Calculated results with some random noise added

We ran approximate HSE06 on the first-neighbour pair formed by the Mg-on-B substitution and substitutional Mg on the B site in hexagonal BN (remark: the host may rearrange around Mg_B–Mg_B(+1); Mg_B–Mg_B can rearrange into a lower defect) and found that its +1/0 ionization level above the VBM is 0.66 eV. When Se on the As sublattice in the first coordination shell of the Be-on-Ga substitution in zinc-blende GaAs is calculated with approximate HSE06, the E_B (neutral) is 1.58 eV. When a silicon atom occupying a hafnium site paired with a vacant zirconium site in Hf0.5Zr0.5O2 in hafnia's polar orthorhombic form, with Hf and Zr in alternate (001) planes is calculated with approximate HSE06 (remark: Si_Hf–v_Zr(0) can rearrange into a lower defect; the host may rearrange around Si_Hf–v_Zr(0); Si_Hf–v_Zr can rearrange into a lower defect; v_Zr(0) can rearrange into a lower defect; the host may rearrange around v_Zr(0); v_Zr can rearrange into a lower defect), the binding energy (positive if they attract) (between neutral defects) is 0.44 eV. When a complex of C at a site normally held by O and a single Sc atom replacing Zr at nearest-neighbour separation in monoclinic ZrO2 is calculated with approximate HSE06 (remark: C_O(+6) may not be converged), the fixed-charge binding energy for C_O(+6) + Sc_Zr(-1) → C_O–Sc_Zr(+5) is 1.99 eV. We ran approximate HSE06 on the Pt_Si-Te_Si complex in silicon and found that its binding energy (positive if they attract) (Pt_Si(-1) + Te_Si(+1) → Pt_Si–Te_Si(0)) is 1.62 eV. When Ca on Ga's site next to In on Ga's site in wurtzite GaN is calculated with approximate HSE06, the binding energy, neutral complex from neutral partners is -0.03 eV. When mobile interstitial Ag in charge state 0 in β-Si3N4 (unpaired electrons: 1) is calculated with approximate r2SCAN, the hopping barrier for long-range diffusion (along [0 0 1]) is 0.06 eV. We ran approximate HSE06 on the Ca_Hf-N_O pair in monoclinic HfO2 and found that its energy of the +1/0 transition above the valence band top is 2.45 eV. When a vacant La site beside Si at a La site in hexagonal La2O3 is calculated with approximate HSE06 (remark: the host may rearrange around Si_La–v_La(0); Si_La–v_La can rearrange into a lower defect; the host may rearrange around v_La(0)), the neutral binding energy is 4.38 eV. When a nearest-neighbor pair of a vacant O site and the Ga vacancy in InGaZnO4 (P2/m) (an ordered alloy) is calculated with approximate HSE06 (remark: the host may rearrange around v_Ga–v_O(+2); a lower state of v_Ga–v_O(+2) may be missing), the thermodynamic charge transition level (+2/0) from the valence band is 0.62 eV. When Mg substituting for Ti directly beside the Nb_Ti substitutional defect in anatase TiO2 is calculated with approximate HSE06 (remark: the host may rearrange around Mg_Ti–Nb_Ti(+2); the host may rearrange around Mg_Ti(+1)), the energy gain upon Mg_Ti(+1) + Nb_Ti(+1) → Mg_Ti–Nb_Ti(+2) is 0.17 eV. We ran approximate HSE06 on the first-neighbour pair formed by Zn on the Ga sublattice and one Li atom in an interstitial position in β-Ga2O3 (C2/m) and found that its binding energy of the neutral pair is 3.22 eV. We ran approximate HSE06 on the Mg-on-Al substitution and Ca at a site normally held by Al side by side in corundum (Al2O3) and found that its charge-neutral pair binding energy is 1.05 eV. We ran approximate HSE06 on the Zr_Y-V_Y complex in bixbyite Y2O3 and found that its neutral-state association energy is 3.81 eV. When a complex of a missing Mg atom and a vacant Mg site in B1 MgO is calculated with approximate HSE06 (remark: v_Mg–v_Mg(-4) may not be converged), the charge transition level (-3/-4) below the conduction band minimum is 3.79 eV. We ran approximate HSE06 on the nearest-neighbour pair of a single P atom replacing Si and Zr at a site normally held by Si in α-quartz SiO2 (P3221) and found that its binding energy associated with P_Si(+1) + Zr_Si(0) → P_Si–Zr_Si(+1) is 0.39 eV. We ran approximate r2SCAN on vanadium hopping between interstitial positions in CdTe (+2 charge state, unpaired electrons: 3) (remark: The search reached its limit of time before it had tried every likely hop, so a lower path is likelier than usual; By the program's test, r2SCAN's top is a crossing of two electronic states, and not a smooth saddle) and found that its barrier to long-range migration in three dimensions is 0.76 eV. When interstitial C adjacent to the Ge-on-Si substitution in 4H-SiC is calculated with approximate HSE06, the CBM-referenced depth of ε(0/-1) is 0.6 eV. When Mg substituting for Al in the first coordination shell of N substituting for O in rhombohedral LaAlO3 is calculated with approximate HSE06 (remark: Mg_Al–N_O(+1) has rearranged away from the named sites; the host may rearrange around Mg_Al–N_O(+1); the host may rearrange around N_O(+2)), the reaction energy gain for Mg_Al(-1) + N_O(+2) → Mg_Al–N_O(+1) is 1.12 eV. We ran approximate r2SCAN on Zn_int, q = +2 in SiGe (ordered zinc-blende) and found that its migration enthalpy (in all three dimensions) is 0.13 eV. When a Re_W substitution paired with a H interstitial in 2H-WSe2 (P63/mmc) is calculated with approximate HSE06 (remark: the donor level of Re_W is probably too deep), the binding energy evaluated at the valence band's top is -0.63 eV. We ran approximate HSE06 on the Al-on-Sn substitution directly beside Al on the Sn sublattice in rutile SnO2 and found that its 0/-1 charge-state transition energy above the VBM is -0.12 eV. When substitutional Sn on the Zn site immediately neighbouring the Sn-on-Zn substitution in wurtzite ZnO is calculated with approximate HSE06 (remark: Sn_Zn–Sn_Zn(+4) may not be converged), the ε(+4/+2) referenced to the valence band edge is 0.94 eV. When diffusing Au interstitials [+1] in LiTaO3 (rhombohedral) is calculated with approximate r2SCAN (remark: The r2SCAN search in 80 sites also met a path whose top is at only about 1.3 eV), the migration barrier (within the (0 0 1) plane) is 2.23 eV. When Zr at a site normally held by In and the Zr-on-In substitution side by side in bixbyite In2O3 (Ia-3) is calculated with approximate HSE06, the binding energy with pair and constituents neutral is -0.2 eV. We ran approximate HSE06 on Ge on C's site next to interstitial H in C (Fd-3m) (remark: Ge_C–H_i(0) is lower with its parts further apart) and found that its thermodynamic charge transition level (+1/0) from the valence band is 1.97 eV. When a Ge vacancy beside a Bi atom occupying a Ge site in germanium is calculated with approximate HSE06, the ε(0/-1) above the valence band maximum is 0.59 eV. We ran approximate HSE06 on vacancy-mediated B_Al (V_Al partner) in charge state -3 in AlN (wurtzite) and found that its migration barrier (within the (0 0 1) plane) is 2.15 eV. We ran approximate HSE06 on Ti substituting for Hf paired with the Si vacancy in hafnon, HfSiO4 (remark: the host may rearrange around Ti_Hf–v_Si(+1); a lower state of Ti_Hf–v_Si(+1) may be missing; Ti_Hf–v_Si can rearrange into a lower defect) and found that its charge transition level (+1/-1) below the conduction band minimum is 5.1 eV. When In migration by the vacancy mechanism in CaF2 (Fm-3m) (fluorite-type, on Ca's site, paired with a vacancy of Ca, charge -1) is calculated with approximate HSE06, the energy barrier for diffusion (excluding formation) (in all three dimensions) is 2.21 eV. When B substituting for Be directly beside B on the Be sublattice in bromellite (BeO) is calculated with approximate HSE06 (remark: the host may rearrange around B_Be–B_Be(-4); B_Be–B_Be(-4) may not be converged), the energy released by the reaction B_Be(-3) + B_Be(-1) → B_Be–B_Be(-4) is 2.26 eV. We ran approximate r2SCAN on Zr_Ni–V_Ni pair in NiSi2 (Fm-3m) (fluorite-type) (remark: In r2SCAN the search met a form with two or more host atoms on other elements' sites, 2.4 eV under the path's top; The r2SCAN search in 96 sites also met a path whose top is at only about 3.2 eV) and found that its hopping barrier for long-range diffusion (at least along [0 1 1]) is 3.63 eV.